Surrogate-model predictions

Compound; Method; Remark; W_sep [J/m²]
C2/c Li3TaO4(001) with a R-3m CuCrO2(1-102) overlayer; ML-r2SCAN+rVV10; -; 1.7
Pc Ag2ZnSiO4(010) with a Fm-3m LiCl(100) overlayer; ML-r2SCAN+rVV10; -; 0.6
Pb(111)–Al-ended Ti3AlC2(0001) (312 MAX type) interface; ML-r2SCAN+rVV10; this method has passed no lab check, and failed one on pairs that react; 1.3
I-42d AgAlSe2(101) with a P63/mmc MnSb(10-10) overlayer; ML-r2SCAN+rVV10; this method failed a lab check: work of separation; 0.7
Fm-3m Pb(110) on R-3c Ni3C(01-12); ML-r2SCAN+rVV10; -; 2.5
Pm-3m ErMg(100) on R-3m SnSb2Te4(0001); ML-r2SCAN+rVV10; this method failed a lab check: work of separation; 2.5
Be(0001) on TiSi-ended Ti5Si3(10−11) (Mn5Si3 structure); ML-r2SCAN+rVV10; this method has passed no lab check, and failed one on pairs that react; 2.6
R-3m Ti8C5(01-12) with an I41/amd Mo2N(001) overlayer; ML-r2SCAN+rVV10; -; 5